Estimates, from a fitted model

For each compound: ML-estimated bandgap [eV]; ML-estimated thermal conductivity [W m⁻¹ K⁻¹]; ML-estimated melting point [K]; ML-estimated static dielectric constant
Ag2CsPS4: 3.04 0.39 977 8.8
antimony sulfochloride: 2.27 1.2 638 48.5
CuSbPbO0.47Se2.53 (Pmn21): 0.99 0.45 846 46.8
In0.87Bi0.13TaO4 (indium bismuth tantalum oxide): 4.26 3.5 1874 33.0
Zn2SnS4 (zinc tin sulfide) (Pnma): 2.44 1.9 1234 10.4
Lu0.7Nd0.3VO4 (lutetium neodymium vanadium oxide) (I41/amd): 3.61 6.6 2008 10.9
RbSb2O4: 3.11 1.5 924 11.0
TcB4O8: 2.93 8 1193 6.4
Cd0.6Pb0.4Se (cadmium lead selenide) (P63mc): 1.44 0.70 1082 23.0
CsInSi2Ru2S10: 1.50 1.4 1218 9.4
Si0.95Sn0.05O2: 7.35 4.5 1481 4.86
Sr2Si0.6Ge0.4O4: 5.58 1.8 2033 11.7
CsRb0.9Na0.1P2Se8: 2.27 0.60 734 8.8
CdO0.4S0.6: 1.99 5.2 1489 10.2
PCs(ClO4)2: 7.30 1.2 482 5.5
AlAsS4: 2.74 2.8 926 7.9
BaScCuSe3 (barium scandium copper selenide): 1.64 1.2 1511 16.9
KMg2BO3F2: 7.72 3.2 1387 5.9
ZrCo4F12 (zirconium cobalt fluoride): 4.72 1.9 1194 6.8
NdTeCu0.96Ni0.04O: 2.08 2.0 1693 18.2
Tl0.9In0.8Sn0.1Se2: 1.72 0.43 919 26.2
Gd0.79Y0.21FeO3 (gadolinium yttrium iron oxide): 2.13 3.6 1938 29.0
Na2HfWO6: 3.51 2.5 1898 34.2
Gd2Se4SO14: 5.22 1.5 950 9.6